ML estimates for possibly hypothetical materials (not calculations):

ML-r²SCAN+rVV10 run on C2H6PN9OS [P-1, no. 2] finished: elastic modulus (E) = 23 GPa
ML-r²SCAN+U run on Ni3Hg3V4O16 [C2, no. 5] finished: elastic modulus (E) = 93 GPa
ML-r²SCAN+U run on SmIn3O6 [P-1, no. 2] finished: elastic modulus (E) = 151 GPa
ML-r²SCAN run on CaMnCoAl6 [P3] finished: elastic modulus (E) = 127 GPa